* Mg2HgTe3 (Cmc21, orthorhombic), (130) slab: ML-r2SCAN+rVV10 valence band maximum below the vacuum level 5.8 eV